Surrogate-model predictions (not first-principles results):

| Crystal | Method | Remark | Predicted Tauc gap [eV] |
|---|---|---|---|
| amorphous Al-Ti-Zr-O-N (cation ratio Al:Ti:Zr = 37:35:28, N/(N+O) = 0.05) | ML-r2SCAN with HSE06's shift | a learned potential made the glass; this method failed a lab check | 4.01 |
| amorphous ZrSiLaOx (Zr:Si:La = 52:36:12) | ML-r2SCAN with HSE06's shift | a learned potential made the glass; this method failed a lab check | 5.49 |
| amorphous Sn-Ga-In-O (cation ratio Sn:Ga:In = 52:33:15) | ML-r2SCAN with HSE06's shift | a learned potential made the glass; this method failed a lab check | 2.39 |
| amorphous HfZrAlYOx (Hf:Zr:Al:Y = 74:10:8:8) | ML-r2SCAN with HSE06's shift | a learned potential made the glass; this method failed a lab check | 5.42 |
| amorphous Ge–Te–Se (57 at.% Ge, 37 at.% Te and 6 at.% Se) | ML-r2SCAN with HSE06's shift | a learned potential made the glass; this method failed a lab check | 0.34 |
| amorphous Ag–Te–Se (9 at.% Ag, 34 at.% Te and 57 at.% Se) | ML-r2SCAN with HSE06's shift | a learned potential made the glass; this method failed a lab check | 0.60 |
| amorphous Zr72Y18La10 oxide | ML-r2SCAN with HSE06's shift | a learned potential made the glass; this method failed a lab check | 5.18 |
| amorphous HfTiAlOx (Hf:Ti:Al = 73:16:11) | ML-r2SCAN with HSE06's shift | a learned potential made the glass; this method failed a lab check | 4.33 |
| amorphous Hf74Sr26 oxynitride with 50% N | ML-r2SCAN with HSE06's shift | a learned potential made the glass; this method failed a lab check | 3.23 |
| amorphous silicon barium oxide (Ba/(Si+Ba) = 0.02) | ML-r2SCAN with HSE06's shift | a learned potential made the glass; this method failed a lab check | 7.68 |
| amorphous tantalum aluminum oxide (Al/(Ta+Al) = 0.07) | ML-r2SCAN with HSE06's shift | a learned potential made the glass; this method failed a lab check | 4.69 |
| amorphous TeMgSiOx (Te:Mg:Si = 67:30:3) | ML-r2SCAN with HSE06's shift | a learned potential made the glass; this method failed a lab check | 3.79 |
| amorphous Sr61Ti39 oxide | ML-r2SCAN with HSE06's shift | a learned potential made the glass; this method failed a lab check | 4.76 |
| amorphous Al–Te–Se (49 at.% Al, 21 at.% Te and 30 at.% Se) | ML-r2SCAN with HSE06's shift | a learned potential made the glass; this method failed a lab check | 1.88 |
| amorphous AlSiLuOx (Al:Si:Lu = 69:17:14) | ML-r2SCAN with HSE06's shift | a learned potential made the glass; this method failed a lab check | 5.88 |
| amorphous Ge–As–Se (45 at.% Ge, 30 at.% As and 25 at.% Se) | ML-r2SCAN with HSE06's shift | a learned potential made the glass; this method failed a lab check | 0.60 |
| amorphous SrSiTiOx (Sr:Si:Ti = 51:38:11) | ML-r2SCAN with HSE06's shift | a learned potential made the glass; this method failed a lab check | 4.81 |
| amorphous zirconium silicon oxide (Zr0.65Si0.35O2) | ML-r2SCAN with HSE06's shift | a learned potential made the glass; this method failed a lab check | 5.37 |
| amorphous Ti-Hf-O-N (cation ratio Ti:Hf = 81:19, N/(N+O) = 0.46) | ML-r2SCAN with HSE06's shift | a learned potential made the glass; this method failed a lab check | 2.96 |
| amorphous Si75Sr25 oxynitride with 72% N | ML-r2SCAN with HSE06's shift | a learned potential made the glass; this method failed a lab check | 4.46 |
| amorphous BHfSiOx (B:Hf:Si = 46:37:17) | ML-r2SCAN with HSE06's shift | a learned potential made the glass; this method failed a lab check | 6.15 |
| amorphous Lu67Nb33 oxide | ML-r2SCAN with HSE06's shift | a learned potential made the glass; this method failed a lab check | 4.47 |
| amorphous Al48Mo30Mg22 oxide | ML-r2SCAN with HSE06's shift | a learned potential made the glass; this method failed a lab check | 4.14 |
| amorphous TiPOx (Ti:P = 70:30) | ML-r2SCAN with HSE06's shift | a learned potential made the glass; this method failed a lab check | 4.15 |